Surrogate-model predictions

Task: estimate the ML-estimated HSE06 result for Li at an interstitial site with Se occupying one Si site as its nearest neighbour in 3C-SiC.
Answer: binding energy, neutral complex from neutral partners 0.36 eV

Q: What does ML-estimated HSE06 give for a single Mg atom replacing Al with interstitial Cr as its nearest neighbour in wurtzite AlN?
A: The Fermi-level-dependent binding energy at the valence band's top is 1.16 eV.